{"formula": "Zn2Cd7Hg7S16", "sg": "P2_1", "case": "S antisite on the Zn site (S_Zn)", "xc": "ML-r2SCAN+rVV10 with HSE06 band edges", "remark": "further charges may be stable", "transition level ε(0/-) measured from the VBM [eV]": 1.4}
{"formula": "Ba2BeSb2", "sg": "Ibam", "case": "Sn incorporated on the Sb sublattice (Sn_Sb)", "xc": "ML-r2SCAN with HSE06 band edges", "remark": "further charges may be stable", "transition level ε(0/-) measured from the VBM [eV]": 0.3}
{"formula": "Mg12Be3ZnSe16", "sg": "P1", "case": "Se antisite on the Zn site (Se_Zn)", "xc": "ML-DFT-HSE06", "remark": "further charges may be stable", "transition level ε(0/-) measured from the VBM [eV]": 2.2}
{"formula": "KAgTe", "sg": "Pnma", "case": "vacancy on the Ag sublattice (V_Ag)", "xc": "ML-r2SCAN+rVV10 with HSE06 band edges", "remark": "further charges may be stable", "transition level ε(0/-) measured from the VBM [eV]": 0.1}
{"formula": "Zn2Mo3O8", "sg": "P63mc", "case": "interstitial H", "xc": "ML-r2SCAN with HSE06 band edges", "remark": "further charges may be stable", "transition level ε(0/-) measured from the VBM [eV]": 2.7}
{"formula": "BeSbAs", "sg": "P41212", "case": "Sb vacancy", "xc": "ML-r2SCAN with HSE06 band edges", "remark": "further charges may be stable", "transition level ε(0/-) measured from the VBM [eV]": 0.6}
{"formula": "Sr3In2As4", "sg": "C2/c", "case": "In antisite on the Sr site (In_Sr)", "xc": "ML-DFT-HSE06", "remark": "further charges may be stable", "transition level ε(0/-) measured from the VBM [eV]": 0.6}
{"formula": "BaMgAsF", "sg": "P4/nmm", "case": "S incorporated on the As sublattice (S_As)", "xc": "ML-r2SCAN with HSE06 band edges", "remark": "further charges may be stable", "transition level ε(0/-) measured from the VBM [eV]": 2.3}
{"formula": "Hf2In2RhSb", "sg": "I-42d", "case": "Sn incorporated on the Sb sublattice (Sn_Sb)", "xc": "ML-r2SCAN with HSE06 band edges", "remark": "further charges may be stable", "transition level ε(0/-) measured from the VBM [eV]": 0.0}
{"formula": "HgCdTeSe", "sg": "R3m", "case": "Li incorporated on the Cd sublattice (Li_Cd)", "xc": "ML-r2SCAN+rVV10 with HSE06 band edges", "remark": "further charges may be stable", "transition level ε(0/-) measured from the VBM [eV]": 0.0}
{"formula": "Cd5TeS4", "sg": "I-4m2", "case": "N incorporated on the Te sublattice (N_Te)", "xc": "ML-r2SCAN+rVV10 with HSE06 band edges", "remark": "further charges may be stable", "transition level ε(0/-) measured from the VBM [eV]": 0.2}
{"formula": "Mg2TiO4", "sg": "P4_1", "case": "N incorporated on the O sublattice (N_O)", "xc": "ML-DFT-HSE06", "remark": "further charges may be stable", "transition level ε(0/-) measured from the VBM [eV]": 2.1}
{"formula": "CuAlO2", "sg": "P6_3/mmc", "case": "interstitial H atom (H_i)", "xc": "ML-DD-RSH-CAM", "remark": "further charges may be stable", "transition level ε(0/-) measured from the VBM [eV]": 3.0}
{"formula": "RbLiS", "sg": "P4/nmm", "case": "La incorporated on the Rb sublattice (La_Rb)", "xc": "ML-DFT-HSE06", "remark": "further charges may be stable", "transition level ε(0/-) measured from the VBM [eV]": 4.0}
{"formula": "CdZn3S4", "sg": "P-43m", "case": "Al on Zn's site", "xc": "ML-DD-RSH-CAM", "remark": "further charges may be stable", "transition level ε(0/-) measured from the VBM [eV]": 3.8}
{"formula": "SrTe3O8", "sg": "P4_2/m", "case": "N incorporated on the O sublattice (N_O)", "xc": "ML-r2SCAN with HSE06 band edges", "remark": "further charges may be stable", "transition level ε(0/-) measured from the VBM [eV]": 1.3}
{"formula": "K2VS2F", "sg": "P2/m", "case": "Co incorporated on the K sublattice (Co_K)", "xc": "ML-DD-RSH-CAM", "remark": "further charges may be stable", "transition level ε(0/-) measured from the VBM [eV]": 3.7}
{"formula": "GaN", "sg": "F-43m", "case": "C on N's site", "xc": "ML-DFT-HSE06", "remark": "further charges may be stable", "transition level ε(0/-) measured from the VBM [eV]": 1.0}
{"formula": "Ca6SnO8", "sg": "Fm-3m", "case": "Al incorporated on the Sn sublattice (Al_Sn)", "xc": "ML-DFT-HSE06", "remark": "further charges may be stable", "transition level ε(0/-) measured from the VBM [eV]": 1.1}
{"formula": "GaAlSb2", "sg": "I-42d", "case": "Fe incorporated on the Ga sublattice (Fe_Ga)", "xc": "ML-r2SCAN+rVV10 with HSE06 band edges", "remark": "further charges may be stable", "transition level ε(0/-) measured from the VBM [eV]": 0.4}
{"formula": "CaCO3", "sg": "R-3c", "case": "vacancy on the O sublattice (V_O)", "xc": "ML-DD-RSH-CAM", "remark": "further charges may be stable", "transition level ε(0/-) measured from the VBM [eV]": 8.2}
{"formula": "BeSe", "sg": "F-43m", "case": "vacancy on the Be sublattice (V_Be)", "xc": "ML-DFT-r2SCAN", "remark": "further charges may be stable", "transition level ε(0/-) measured from the VBM [eV]": 0.8}
{"formula": "BaMgP3O2N5", "sg": "P21/c", "case": "N on O's site", "xc": "ML-r2SCAN with HSE06 band edges", "remark": "further charges may be stable", "transition level ε(0/-) measured from the VBM [eV]": 1.1}
{"formula": "Mg8B5N10I", "sg": "Imma", "case": "C incorporated on the N sublattice (C_N)", "xc": "ML-r2SCAN with HSE06 band edges", "remark": "further charges may be stable", "transition level ε(0/-) measured from the VBM [eV]": 2.2}